All values below are estimates from a machine-learned model of what the named method would give, not calculations or measurements. Some random noise has been added.

We report the ML-r2SCAN segregation energy per atom (most stable interface position minus a position inside the semiconductor) for an extra Cl atom between lattice sites at the interface of amorphous Al0.7Ca0.3O1.35 on SiGe3(001) (remark: an idealized interface; a learned potential made the glass) as -3.2 eV.
For reference, the ML-r2SCAN+rVV10 separation energy per unit area (after relaxation, impurity kept on the side that minimizes the energy) for B-ended aluminium diboride-type VB2(0001) coated with Ag(111), with an amount of C equivalent to 0.57 ML at the boundary (remark: this method has passed no lab check, and failed one on pairs that react) is 1.0 J/m2.
Using ML-HSE06, we find that the pairwise binding energy for the vanadium-on-Si substitution next to interstitial Mo in silicon (remark: all defects neutral) is 2.1 eV.
Estimated binding energy (drop in energy from two distant neutral defects to one neutral pair) for an adsorbed Na atom in the first coordination shell of O on the Se sublattice in monolayer MoSe2 (ML-HSE06): 1.3 eV.
